Learned estimates of DFT results for known or invented materials:

[ML-r²SCAN] AgRhF6 (R-3): formation energy = -1.56 eV per atom